Estimates, from a fitted model

Table. ML-estimated fundamental gap [eV].
CaAgGeS₄Au [C2, #5] | 2.0
CsInCl₄ | 4.9
NaGa0.96Cr0.04I4O12 | 3.6
LiTeF₅ [Pnma, #62] | 5.9
K₂SnBr₃.₄F₂.₆ | 3.2
Li₀.₃Na₀.₇Cl | 8.4
KTbSe₂ | 3.0
Ag₂MgSiTe₄ | 1.8